Estimated by a model fitted to DFT

Q: What does ML-r2SCAN+rVV10 give for zirconium disilicide (001) covered by TbZn (100)?
A: The work of separation per unit area is 2.89 J/m^2.

Q: What does ML-r2SCAN+rVV10 give for SrPd₂ (111) covered by iron palladium (101)?
A: The work of separation per unit area is 2.31 J/m^2.

Q: What does ML-r2SCAN+rVV10 give for nickel disilicide (111) covered by tungsten carbide (112̄0)?
A: The work of separation per unit area is 3.26 J/m^2.

Q: What does ML-r2SCAN+rVV10 give for Pnnm Pd2B(101) on R-3 MnTiO3(01-12) (remark: this method failed a lab check: work of separation)?
A: The work of separation per unit area is 1.71 J/m^2.

Q: What does ML-r2SCAN+rVV10 give for V₃Sb (111) covered by dihafnium sulfide (101̄0)?
A: The work of separation per unit area is 3.16 J/m^2.

Task: estimate the ML-r2SCAN+rVV10 result for Pm-3m Cu3Au(110) on Fd-3m YNi2(100).
Answer: work of separation per unit area 3.39 J/m^2

Task: estimate the ML-r2SCAN+rVV10 result for Cmc21 Rb2S3(010) on I41/a SrWO4(001).
Answer: work of separation per unit area 0.48 J/m^2

Q: What does ML-r2SCAN+rVV10 give for cobalt disilicide (111) covered by gallium (100)?
A: The work of separation per unit area is 1.84 J/m^2.

Task: estimate the ML-r2SCAN+rVV10 result for ferroelectric orthorhombic zirconia (100) covered by beryllium sulfide (110).
Answer: work of separation per unit area 0.92 J/m^2

Task: estimate the ML-r2SCAN+rVV10 result for HgIn (101̄4) covered by erbium antimonide (100).
Answer: work of separation per unit area 1.03 J/m^2

Task: estimate the ML-r2SCAN+rVV10 result for scandium tantalate (010) covered by cadmium cyanamide (011̄2).
Answer: work of separation per unit area 1 J/m^2

Q: What does ML-r2SCAN+rVV10 give for nickel monosilicide (001) covered by palladium (110)?
A: The work of separation per unit area is 4.49 J/m^2.

Task: estimate the ML-r2SCAN+rVV10 result for PdCoO₂ (011̄2) covered by NbAu₂ (101̄0).
Answer: work of separation per unit area 3.92 J/m^2

Q: What does ML-r2SCAN+rVV10 give for RbTbS₂ (101̄4) covered by NbPd₃ (112) (remark: this method failed a lab check: work of separation)?
A: The work of separation per unit area is 1.39 J/m^2.

Q: What does ML-r2SCAN+rVV10 give for LiPd (101̄1) covered by Hf₃Al₃C₅ (0001)?
A: The work of separation per unit area is 3.01 J/m^2.

Q: What does ML-r2SCAN+rVV10 give for indium arsenide (110) covered by scandium antimonide (100) (remark: this method failed a lab check: work of separation)?
A: The work of separation per unit area is 0.82 J/m^2.